ML-r2SCAN meta-GGA gives ZrNi4Pt in F-43m a charge-current spin polarization Pj of -3 %. ML-r2SCAN meta-GGA gives Ti2V2W3 in R-3m a charge-current spin polarization Pj of 7 %. ML-r2SCAN meta-GGA gives Mn4C2S in R-3m a charge-current spin polarization Pj of 12 %. ML-r2SCAN meta-GGA predicts that CoPt2Rh in I-4m2 has a charge-current spin polarization Pj of 7 %. ML-r2SCAN meta-GGA gives ZnCo12Ru3W4 in P4/mmm a charge-current spin polarization Pj of 2 %. ML-r2SCAN meta-GGA predicts that EuMn2 in Imma has a charge-current spin polarization Pj of -3 %. ML-r2SCAN meta-GGA predicts that NbFeAg2Ir4Rh4 in P4/mmm has a charge-current spin polarization Pj of 3 %. ML-r2SCAN meta-GGA gives Ti3Ge2Ir3 in Immm a charge-current spin polarization Pj of 8 %.